Surrogate-model predictions for materials that may not exist.

Compound & Functional & Remark & Predicted Tauc bandgap E_g [eV] \\
\hline
a-SiS (atomic ratio Si:S = 44:56) & ML-r2SCAN with HSE06's shift & a learned potential made the glass; this method failed a lab check & 2.6 \\
a-Ti–Si–O (21 at.% Ti, 12.3 at.% Si and 66.7 at.% O) & ML-r2SCAN with HSE06's shift & a learned potential made the glass; this method failed a lab check & 4.3 \\
a-Si–Y–Al–O–N (21.4 at.% Si, 13.5 at.% Y, 4.8 at.% Al, 41.1 at.% O and 19.3 at.% N) & ML-r2SCAN with HSE06's shift & a learned potential made the glass; this method failed a lab check & 4.8 \\
a-GeSiAsSe (atomic ratio Ge:Si:As:Se = 21:10:13:56) & ML-r2SCAN with HSE06's shift & a learned potential made the glass; this method failed a lab check & 1.5 \\